Estimates for ideal, clean interfaces

Task: estimate the ML-predicted r2SCAN+rVV10 result for monoclinic BaBiO$_3$(111) with a fcc Pb(111) overlayer (remark: this method failed a lab check: work of separation).
Answer: W$_{sep}$ 1.18 J/m^2

Q: What does ML-predicted r2SCAN+rVV10 give for Ibam Ti6Ge5(010) on Fd-3m YIr2(100)?
A: The W$_{sep}$ is 3.58 J/m^2.

Q: What does ML-predicted r2SCAN+rVV10 give for perovskite YCrO$_3$(110) with a cubic ZrB$_{12}$(111) overlayer (remark: this method failed a lab check: work of separation)?
A: The W$_{sep}$ is 1.94 J/m^2.

Task: estimate the ML-predicted r2SCAN+rVV10 result for a Pt(001) coating on IrSi(011) (remark: this method has passed no lab check, and failed one on pairs that react).
Answer: W$_{sep}$ 3.98 J/m^2

Q: What does ML-predicted r2SCAN+rVV10 give for Fm-3m TaN(100) on P63/mmc LiO(0001) (remark: this method failed a lab check: work of separation)?
A: The W$_{sep}$ is 2.06 J/m^2.

Task: estimate the ML-predicted r2SCAN+rVV10 result for tetragonal Hf$_3$Ge$_2$(110) with a hexagonal Ru(10$\bar{1}$1) overlayer.
Answer: W$_{sep}$ 5.59 J/m^2

Task: estimate the ML-predicted r2SCAN+rVV10 result for Pnma Ru4Si3(001) on Cmcm LaRh(010).
Answer: W$_{sep}$ 3.07 J/m^2

Q: What does ML-predicted r2SCAN+rVV10 give for hexagonal YCu$_5$(10$\bar{1}$0) with a hexagonal NbSe$_2$(0001) overlayer?
A: The W$_{sep}$ is 2.18 J/m^2.

Task: estimate the ML-predicted r2SCAN+rVV10 result for L12 ThRh$_3$(111) with a cubic LaPb$_3$(111) overlayer.
Answer: W$_{sep}$ 2.5 J/m^2

Task: estimate the ML-predicted r2SCAN+rVV10 result for D03 LaMg$_3$(100) with an orthorhombic HfSi(210) overlayer.
Answer: W$_{sep}$ 2.12 J/m^2

Q: What does ML-predicted r2SCAN+rVV10 give for I4/mmm Ba2PbO4(001) on Fm-3m CaO(100)?
A: The W$_{sep}$ is 0.64 J/m^2.

Q: What does ML-predicted r2SCAN+rVV10 give for TaN(10$\bar{1}$0) [P$\bar{6}$2m] with an orthorhombic NiGe(011) overlayer?
A: The W$_{sep}$ is 3.24 J/m^2.